Rough figures, taken from calculations and perturbed at random

According to approximate HSE06, a Li_Ga substitution next to an extra, interstitial lithium atom in wurtzite GaN has a binding energy of the complex formed via Li_Ga(-2) + Li_i(+1) → Li_Ga–Li_i(-1) of 1.64 eV.
According to approximate HSE06, the Ca-on-Al substitution in the first coordination shell of interstitial H in α-Al2O3 in R-3c has a pair binding energy for a Fermi level at the valence band's top of 0.1 eV.
At the approximate HSE06 level, Al on Ga's site next to interstitial F in crystalline InGaZnO4, with Ga and Zn ordered in rows (remark: Al_Ga–F_i can rearrange into a lower defect; F_i can rearrange into a lower defect) shows a binding energy (positive if they attract) (Al_Ga(0) + F_i(+2) → Al_Ga–F_i(+2)) of 0.1 eV.
At the approximate HSE06 level, the W monovacancy adjacent to a vacant W site in bulk 2H-WSe2 (remark: v_W–v_W(-3) may not be converged) shows a binding energy (positive if they attract) (v_W(-2) + v_W(-1) → v_W–v_W(-3)) of 1.82 eV.
At the approximate HSE06 level, the 1NN complex of Al substituting for Si with the Al_Si substitutional defect in Si2N2O in Cmc21 shows a complex binding energy with E_F at mid-gap of -0.7 eV.
At the approximate HSE06 level, a single N atom replacing B next to N at a site normally held by B in hexagonal BN shows a charge-neutral pair binding energy of 0.14 eV.
According to approximate HSE06, a complex of Ca substituting for Hf and La substituting for Hf in monoclinic HfO2 (remark: the host may rearrange around Ca_Hf–La_Hf(-1); the host may rearrange around Ca_Hf(0)) has a binding energy for Ca_Hf(0) + La_Hf(-1) → Ca_Hf–La_Hf(-1) of 0.55 eV.
According to approximate HSE06, the Li_Ga-V_O pair in monoclinic Ga2O3 has a pair binding energy at total charge +2 of 1.18 eV.
According to approximate HSE06, W on In's site next to interstitial O in bixbyite In2O3 has a E_B (neutral) of 3.4 eV.
At the approximate HSE06 level, the nearest-neighbour configuration of the V_O defect and the Mg_Hf substitutional defect in HfZrO4 in Pc (an ordered alloy) shows a binding energy (positive if they attract) (Mg_Hf(-2) + v_O(+1) → Mg_Hf–v_O(-1)) of 1.02 eV.
At the approximate HSE06 level, a nearest-neighbor pair of a H_i interstitial and an Y atom occupying an Al site in wurtzite AlN in P63mc shows a neutral-state association energy of 0.45 eV.
According to approximate HSE06, As on Si's site next to interstitial Si in diamond cubic Si in Fd-3m (remark: As_Si–Si_i(0) has rearranged away from the named sites) has a binding energy with the Fermi level at mid-gap of 0.1 eV.
At the approximate HSE06 level, the La_Sr-H_i pair in tetragonal SrTiO3 (remark: sensitive to the host's soft mode; the perfect host can distort, which the reference lacks) shows a neutral complex dissociation energy of -0.2 eV.
At the approximate HSE06 level, the nearest-neighbour pair of N on the O sublattice and a single Zn atom replacing Sn in rutile SnO2 in P42/mnm (remark: N_O–Zn_Sn(+5) may not be converged; N_O(+5) can rearrange into a lower defect; N_O(+5) may not be converged; the host may rearrange around N_O(+5); the host may rearrange around Zn_Sn(+2)) shows a binding energy (positive if they attract) (Fermi level at the valence band's top) of 4.46 eV.
According to approximate HSE06, an O atom occupying a F site beside Na substituting for Ca in alpha-CaF2 (remark: the host may rearrange around Na_Ca–O_F(0)) has a binding energy with pair and constituents neutral of 1.77 eV.
According to approximate HSE06, the C_Si substitutional defect immediately neighbouring N on the C sublattice in 4H-SiC has a complex binding energy for total charge 0 of 1.3 eV.